At the ML-HSE06 + spin-orbit coupling level, the GaSb/InAs1−xPx (x = 0.375) heterojunction, pseudomorphic on InP(001) (remark: this method failed a lab check) shows a valence-band offset (GaSb minus InAs0.625P0.375) of 0.89 eV.
According to ML-HSE06 + spin-orbit coupling, the InAs1−xPx (x = 0.5)/Al0.25Ga0.75As0.375Sb0.625 heterojunction, pseudomorphic on InP(110) (remark: this method failed a lab check) has a valence-band offset (InAs0.5P0.5 minus Al0.25Ga0.75As0.375Sb0.625) of -0.52 eV.
According to ML-HSE06 + spin-orbit coupling, In0.25Ga0.75As0.1875Sb0.8125/InP on In0.5625Ga0.4375As(110) (remark: this method failed a lab check) has a valence-band offset (In0.25Ga0.75As0.1875Sb0.8125 minus InP) of 1.25 eV.
At the ML-HSE06 + spin-orbit coupling level, the Ge/Si1−xGex (x = 0.0625) heterojunction, pseudomorphic on GaAs(001) (remark: this method failed a lab check) shows a valence-band offset (Ge minus Si0.9375Ge0.0625) of 0.57 eV.
At the ML-HSE06 + spin-orbit coupling level, In0.4375Ga0.5625As/In0.9375Al0.0625As0.125P0.875 on GaAs(001) (remark: this method failed a lab check) shows a valence-band offset (In0.4375Ga0.5625As minus In0.9375Al0.0625As0.125P0.875) of 0.41 eV.
According to ML-HSE06 + spin-orbit coupling, the In0.1875Ga0.8125As0.3125Sb0.6875/InAs1−xPx (x = 0.9375) heterojunction, pseudomorphic on InP(001) (remark: this method failed a lab check) has a valence-band offset (In0.1875Ga0.8125As0.3125Sb0.6875 minus InAs0.0625P0.9375) of 1.05 eV.
At the ML-HSE06 + spin-orbit coupling level, the ZnS1−xTex (x = 0.3125)/Al0.5625Ga0.4375As0.375P0.625 heterojunction, pseudomorphic on AlSb(001) (remark: this method failed a lab check) shows a valence-band offset (ZnS0.6875Te0.3125 minus Al0.5625Ga0.4375As0.375P0.625) of -0.20 eV.
According to ML-HSE06 + spin-orbit coupling, the CdxMg1−xTe (x = 0.9375)/CdTe heterojunction, pseudomorphic on CdTe(001) (remark: this method failed a lab check) has a valence-band offset (Cd0.9375Mg0.0625Te minus CdTe) of -0.04 eV.
At the ML-HSE06 + spin-orbit coupling level, the In0.1875Al0.625Ga0.1875P/In0.125Al0.875As0.6875P0.3125 heterojunction, pseudomorphic on GaAs(110) (remark: this method failed a lab check) shows a valence-band offset (In0.1875Al0.625Ga0.1875P minus In0.125Al0.875As0.6875P0.3125) of -0.17 eV.
At the ML-HSE06 + spin-orbit coupling level, the GaAs/InxAl1−xP (x = 0.25) heterojunction, pseudomorphic on GaP(001) (remark: this method failed a lab check) shows a valence-band offset (GaAs minus In0.25Al0.75P) of 1.03 eV.
According to ML-HSE06 + spin-orbit coupling, the GaAs1−xPx (x = 0.875)/AlxGa1−xAs (x = 0.875) heterojunction, pseudomorphic on Al0.9375Ga0.0625P(001) (remark: this method failed a lab check) has a valence-band offset (GaAs0.125P0.875 minus Al0.875Ga0.125As) of -0.07 eV.
According to ML-HSE06 + spin-orbit coupling, the AlxGa1−xN (x = 0.625)/InxGa1−xN (x = 0.375) heterojunction, pseudomorphic on GaN(0001) (remark: this method failed a lab check) has a valence-band offset (Al0.625Ga0.375N minus In0.375Ga0.625N) of -0.77 eV.